Estimates for ideal, clean interfaces

According to surrogate r²SCAN+rVV10, a SmRh (110) (Pm-3m)/NbAu2 (10-10) (P6/mmm) stack has an ideal work of separation of 3.6 J m-2.
According to surrogate r²SCAN+rVV10, an YGe3 (010) (Cmcm)/scandium monogermanide (010) (Cmcm) stack has an ideal work of separation of 2.7 J m-2.